Surrogate-model predictions

[surrogate DFT (r2SCAN)] zinc-blende GaSb (space group F-43m), migration of the Si(Ga)–V(Ga) pair, charge state +1: migration barrier = 1.82 eV
[ML-predicted DFT (r2SCAN)] 4H-silicon carbide, vacancy-assisted diffusion of substitutional Mn on C sites, q = +2: migration barrier = 5.28 eV
[estimated DFT (r2SCAN)] α-quartz SiO₂ (space group P3₂21), interstitial vanadium diffusion, charge state +3: migration barrier = 0.6 eV
[ML-predicted DFT (r2SCAN)] GaAs (space group F-43m), Mn migration by the interstitial mechanism, zinc-blende, charge 0: migration barrier = 0.42 eV
[surrogate DFT (r2SCAN)] zinc-blende ZnTe (space group F-43m), Hfᵢ migration, charge state +4: migration barrier = 1.71 eV
[surrogate DFT (r2SCAN)] bixbyite In₂O₃ (space group Ia-3), Geᵢ migration, charge state +2: migration barrier = 1.39 eV
[estimated DFT (r2SCAN)] diamond-cubic C (space group Fd-3m), migration of the Al(C)–V(C) pair, charge state -1: migration barrier = 8.09 eV
[ML-hybrid DFT (HSE06)] tetragonal ZrO₂ (space group P4₂/nmc), Sbᵢ migration, charge state +1: migration barrier = 1.28 eV